Surrogate-model predictions

{"formula": "Ni3Ge(111) [Pm-3m] deposited on AuSn(0001) [P63/mmc]", "xc": "ML-estimated r2SCAN+rVV10", "work of separation [J/m²]": 2.48}
{"formula": "Pb(100) [Fm-3m] deposited on CuGaS2(101) [I-42d]", "xc": "ML-estimated r2SCAN+rVV10", "remark": "this method failed a lab check: work of separation", "work of separation [J/m²]": 0.61}
{"formula": "NbC(100) [Fm-3m] deposited on Pd2B(010) [Pnnm]", "xc": "ML-estimated r2SCAN+rVV10", "work of separation [J/m²]": 2.15}
{"formula": "V(110) [Im-3m] deposited on Sr4P2O(101) [I4/mmm]", "xc": "ML-estimated r2SCAN+rVV10", "remark": "this method failed a lab check: work of separation", "work of separation [J/m²]": 1.68}
{"formula": "BaTiO3(010) [Amm2] deposited on LaScO3(001) [Pnma]", "xc": "ML-estimated r2SCAN+rVV10", "work of separation [J/m²]": 2.79}
{"formula": "Ti3InN(100) [Pm-3m] deposited on InSe(0001) [P-6m2]", "xc": "ML-estimated r2SCAN+rVV10", "remark": "this method failed a lab check: work of separation", "work of separation [J/m²]": 1.69}
{"formula": "NiAl(110) [Pm-3m] deposited on Ta2C(01-11) [P-3m1]", "xc": "ML-estimated r2SCAN+rVV10", "work of separation [J/m²]": 3.33}
{"formula": "InAs(110) [F-43m] deposited on ZrO2(100) [P42/nmc]", "xc": "ML-estimated r2SCAN+rVV10", "work of separation [J/m²]": 0.73}
{"formula": "P-3m1 SrMg2Bi2(0001) on R-3m RbSmSe2(10-14)", "xc": "ML-estimated r2SCAN+rVV10", "work of separation [J/m²]": 0.66}
{"formula": "V3S(110) [I-42m] deposited on Ag2O(110) [Pn-3m]", "xc": "ML-estimated r2SCAN+rVV10", "remark": "this method failed a lab check: work of separation", "work of separation [J/m²]": 3.5}
{"formula": "AgMg(110) on Si2N2O(010) (sinoite structure)", "xc": "ML-estimated r2SCAN+rVV10", "remark": "this method failed its lab check", "work of separation [J/m²]": 1.65}
{"formula": "Pd(111)/TiSi(210) interface", "xc": "ML-estimated r2SCAN+rVV10", "remark": "this method has passed no lab check, and failed one on pairs that react", "work of separation [J/m²]": 4.13}
{"formula": "Sn(110) [I41/amd] deposited on ZrTe3(10-1) [P21/m]", "xc": "ML-estimated r2SCAN+rVV10", "work of separation [J/m²]": 0.67}
{"formula": "TmMg(100) [Pm-3m] deposited on TiTc(100) [Pm-3m]", "xc": "ML-estimated r2SCAN+rVV10", "work of separation [J/m²]": 3.67}
{"formula": "MoSi2(101) [I4/mmm] deposited on TaRu(101) [P4/mmm]", "xc": "ML-estimated r2SCAN+rVV10", "work of separation [J/m²]": 4.39}
{"formula": "Pt2Si(101) [I4/mmm] deposited on TiS3(001) [P21/m]", "xc": "ML-estimated r2SCAN+rVV10", "remark": "this method failed a lab check: work of separation", "work of separation [J/m²]": 0.98}
{"formula": "Pm-3m TiRe(110) on P21/m HfSe3(001)", "xc": "ML-estimated r2SCAN+rVV10", "remark": "this method failed a lab check: work of separation", "work of separation [J/m²]": 2.84}
{"formula": "Ta5N6(10-10) [P63/mcm] deposited on ZrSi2(010) [Cmcm]", "xc": "ML-estimated r2SCAN+rVV10", "work of separation [J/m²]": 4.63}
{"formula": "P63/mmc Pt2Si3(0001) on P-3m1 Nd2O3(01-11)", "xc": "ML-estimated r2SCAN+rVV10", "remark": "this method failed a lab check: work of separation", "work of separation [J/m²]": 1.82}
{"formula": "Nb6C5(110) [C2/m] deposited on YbSi2(11-20) [P6/mmm]", "xc": "ML-estimated r2SCAN+rVV10", "work of separation [J/m²]": 2.43}
{"formula": "NbN(10-10) [P-6m2] deposited on PdAs2(110) [Pa-3]", "xc": "ML-estimated r2SCAN+rVV10", "work of separation [J/m²]": 1.09}
{"formula": "Re(0001)/WO2(111) interface", "xc": "ML-estimated r2SCAN+rVV10", "remark": "this method has passed no lab check, and failed one on pairs that react", "work of separation [J/m²]": 2.82}
{"formula": "Nb5N6(0001) [P63/mcm] deposited on LaZn(100) [Pm-3m]", "xc": "ML-estimated r2SCAN+rVV10", "work of separation [J/m²]": 2.13}
{"formula": "P63/mmc Co(10-10) on Pm-3m PrCd(100)", "xc": "ML-estimated r2SCAN+rVV10", "work of separation [J/m²]": 3.55}
{"formula": "Fm-3m CoSi2(111) on P42/mnm SnO2(100)", "xc": "ML-estimated r2SCAN+rVV10", "remark": "this method failed a lab check: work of separation", "work of separation [J/m²]": 1.94}
{"formula": "Cmcm TiSi2(021) on Im-3m Li(110)", "xc": "ML-estimated r2SCAN+rVV10", "work of separation [J/m²]": 2.23}
{"formula": "I4/mmm ZrAl3(001) on Aem2 Bi2TeO5(100)", "xc": "ML-estimated r2SCAN+rVV10", "remark": "this method failed a lab check: work of separation", "work of separation [J/m²]": 1.01}
{"formula": "ZrTe(10-11) [P-6m2] deposited on Sc2C(10-10) [P-3m1]", "xc": "ML-estimated r2SCAN+rVV10", "work of separation [J/m²]": 1.97}
{"formula": "CuGaS2(101) [I-42d] deposited on BaGeF6(11-20) [R-3m]", "xc": "ML-estimated r2SCAN+rVV10", "work of separation [J/m²]": 0.24}
{"formula": "Fm-3m ScS(100) on Fm-3m HfN(100)", "xc": "ML-estimated r2SCAN+rVV10", "work of separation [J/m²]": 0.94}
{"formula": "Ta2Si(112) [I4/mcm] deposited on Cu3Al(021) [Pmmn]", "xc": "ML-estimated r2SCAN+rVV10", "work of separation [J/m²]": 3.83}
{"formula": "Pd4Se(100) [P-421c] deposited on SrO(100) [Fm-3m]", "xc": "ML-estimated r2SCAN+rVV10", "remark": "this method failed a lab check: work of separation", "work of separation [J/m²]": 1.29}